ML-r2SCAN+rVV10 gives Hg4MnIn2Te8 [I-4m2] a bulk modulus B of 36.3 GPa.
ML-r2SCAN predicts that NaLiAlF6 [Cmc2_1] has a hole mass of 11.9 m_e.
ML-r2SCAN gives a stack with a mixed oxide of tin (75%) and thorium (25%) between amorphous SiO2 and amorphous HfO2 (remark: a learned potential made the glass; this method failed a lab check; the HfO2 is largely crystalline) a threshold voltage shift of -0.100 V.
an ML model of a learned potential predicts that a-MgO-SiO2-Y2O3 (molar ratio 54:31:14.9) has a density (d) of 3.60 g/cm³.
ML-r2SCAN gives a-SiO2-MgO-Al2O3 (molar ratio 49.5:43:7.5) (remark: a learned potential made the glass) a formation energy per atom of -2.96 eV/atom.
ML-r2SCAN+rVV10 with HSE06 band edges gives R-3 Te4O9(0001) on F-43m AlAs(100) a VBO (Te4O9 relative to AlAs) of -2.43 eV.
ML-r2SCAN+rVV10 gives the Ti(10-10)/1L SnO contact an unrelaxed work of separation W_sep of 2.79 J/m².
ML-r2SCAN+rVV10 predicts that YBiS3 [P2_1/m] has a mean κ_lat at room temperature with no phonon–isotope scattering (r2SCAN phonon BTE) of 3.09 W/(m·K).
ML-r2SCAN gives a crystalline HfMoC2 electrode on a-HfO2 (remark: a learned potential made the glass; this method failed a lab check) an effective work function of 4.15 eV.
ML-r2SCAN predicts that Ba2Au6InSi [R-3m] has an unscreened plasma frequency of 4.05 eV.
ML-r2SCAN predicts that neutral Vac_Ag in Ti4Ag2Au3 [Cmmm] (in the silver-rich limit) has a formation energy of 1.25 eV.
ML-r2SCAN+rVV10 predicts that bilayer Nb3SiTe6 (remark: this method failed a lab check) has an ideal work of separation of 0.360 J/m².
ML-r2SCAN+rVV10 gives P11H3 [Cm] (remark: without LO-TO splitting) an ω_max(Γ) of 1862 cm^-1.
ML-HSE06 on a learned potential's paths gives Ru migration by the vacancy mechanism in RuGe [P213] (path: the easiest) a migration barrier Em of 2.75 eV.
an ML model of a dielectric-dependent hybrid + SOC predicts that the NaNbO3/SrZr0.75Ti0.25O3 heterojunction, (001) orientation, at the in-plane lattice constant of K0.5Na0.5TaO3 (remark: this method failed a lab check) has a VBO (NaNbO3 relative to SrZr0.75Ti0.25O3) of 0.30 eV.
ML-r2SCAN+rVV10 gives Cd3Te2S [Cmc2_1] a bulk modulus B of 48.0 GPa.
ML-r2SCAN+rVV10 predicts that ScTi3NbV4O15 [Pna2_1] has an E_form of -3.06 eV/atom.
ML-r2SCAN+U+rVV10 predicts that BiMnF6 [C2] has a hole mass of 2.52 m_e.
ML-r2SCAN with HSE06 band edges predicts that Se vacancy in Ag2In2Se3S [C2] (in the growth that favours it most) (remark: further charges may be stable) has an E_form (EF at midgap) of 1.60 eV.
ML-r2SCAN+rVV10 with HSE06 band edges predicts that the Fe(110)/1L SnSe contact (remark: this method failed a lab check) has an electron injection barrier of 0.76 eV.
ML-DD-r2SCANH with spin-orbit coupling predicts that SrH(OH) [Pnma] has a predicted bandgap energy of 6.95 eV.
ML-HSE06 + SOC predicts that the Hg0.0625Zn0.9375S0.8125Te0.1875/In0.0625Al0.0625Ga0.875As heterojunction, (110) orientation, at the in-plane lattice constant of Zn0.125Mg0.875S (remark: this method failed a lab check) has a CBO (In0.0625Al0.0625Ga0.875As relative to Hg0.0625Zn0.9375S0.8125Te0.1875) of 0.08 eV.
ML-r2SCAN gives the (10-1) surface of Ag3IO5 [P-1] an ionisation energy of 5.81 eV.
ML-r2SCAN predicts that Sr5Zn6Ge2Pd6Au2 [I4/mmm] has a predicted bandgap energy of 0.00 eV.
ML-HSE06 + SOC predicts that the ZnCdSe (Zn fraction 0.375)/AlAsSb (Sb fraction 0.1875) heterojunction, (110) orientation, at the in-plane lattice constant of Hg0.375Mg0.625S (remark: this method failed a lab check) has a VBO (Zn0.375Cd0.625Se relative to AlAs0.8125Sb0.1875) of -0.68 eV.
ML-HSE06 + SOC predicts that the ZnSe/GaAsP (P fraction 0.375) heterojunction, (001) orientation, at the in-plane lattice constant of InP (remark: this method failed a lab check) has a CBO (GaAs0.625P0.375 relative to ZnSe) of -0.13 eV.
ML-r2SCAN predicts that Ra3Lu4O9 [R-3] has a r2SCAN high-frequency relative permittivity of 4.09.
ML-r2SCAN with hybrid band edges gives an a-AlO1.29N0.14/1L WS2 gate stack (remark: a learned potential made the glass; this method failed a lab check) a conduction band offset (Al1O1.29N0.14 minus WS2) of 1.71 eV.
ML-r2SCAN+rVV10 gives an AlPO4(0001)/rhombohedral InSe(0001) stack (remark: this method failed a lab check) a work of separation W_sep of 0.37 J/m².
ML-r2SCAN gives amorphous As38Sb22Si19Te21 (remark: a learned potential made the glass) a static k value of 21.6.
ML-r2SCAN gives a Pd3Cu electrode on a-SiO2 (remark: a learned potential made the glass; this method failed a lab check) an effective work function of 4.73 eV.
ML-r2SCAN+rVV10 gives an In(101) coating on Na2O(111) (remark: this method failed a lab check) a work of separation W_sep of 0.55 J/m².